Surrogate-model predictions for known or invented materials (not calculations).

## ZrRuSi on top of AlAs(001)
ML-r2SCAN meta-GGA results
interface energy: 0.9 J/m2

## Sc₃In on top of Ge(111)
ML-r2SCAN meta-GGA results
interface energy: -1.4 J/m2

## Yb3Ge5 on ZnO(10-10)
ML-r2SCAN meta-GGA results
interface energy: -1.6 J/m2

## CoSi on CdSe(0001)
ML-r2SCAN meta-GGA results
interface energy: 1.8 J/m2

## Y₂In on top of c-BN(110)
ML-r2SCAN meta-GGA results
interface energy: 2.2 J/m2

## NbPtSi on top of InP(001)
ML-r2SCAN meta-GGA results
interface energy: 1.0 J/m2

## TaPd3 on Ga2AsSb(110)
ML-r2SCAN meta-GGA results
interface energy: 0.3 J/m2

## Rh₂P on top of InP(110)
ML-r2SCAN meta-GGA results
interface energy: 0.8 J/m2